Estimated by a model fitted to DFT

Q: What does surrogate r²SCAN+rVV10 give for a film of WN (10-10) on Ru4Si3 (001)?
A: The work of separation is 1.8 J/m².

Q: What does surrogate r²SCAN+rVV10 give for a film of NbAs2 (001) on DyH2 (111)?
A: The work of separation is 2.4 J/m².